A fitted model's guesses for real and hypothetical materials (not first-principles results).

[ML-r²SCAN] tetragonal magnesium lanthanum aluminum oxide Mg₂La₃AlO₈ in I4̄2m, #121: formation enthalpy = -3.38 eV/atom
[ML-r2SCAN+rVV10 with HSE06 band edges] Re(0001) on KCl(001) (rock salt structure): electron Schottky barrier = 2.78 eV
[ML-r²SCAN] monoclinic dysprosium iron technetium germanide DyFeTcGe₃ in Pm, #6 (remark: 4f levels left out): predicted electronic band gap = 0.00 eV
[ML-r2SCAN+rVV10 with HSE06 band edges] Au (111) on ScN (001) (rock salt type): electron Schottky barrier = 0.18 eV
[ML-r²SCAN] Au host with In solute at T = 600 K: free energy change per solute atom on segregation from the bulk to grain boundaries = -0.25 eV
[an ML model of a dielectric-dependent hybrid + SOC] β-AlₓIn₁₋ₓGaO₃ (x = 0.75)/β-(AlₓGa₁₋ₓ)₂O₃ (x = 0.625) heterostructure, (2̄01) orientation, at the in-plane lattice constant of β-In₂O₃ (remark: this method failed a lab check): E_v(β-Al₀.₇₅In₀.₂₅GaO₃) - E_v(β-Al₁.₂₅Ga₀.₇₅O₃) = 0.24 eV
[ML-r²SCAN] monoclinic HfZn₄TePd in P2, #3: predicted electronic band gap = 0.00 eV
[ML-HSE06] orthorhombic Zn₂InO₂(AsO₄) in Cmc2₁, #36, (010) slab, from the bulk band edges: ionization energy = 8.65 eV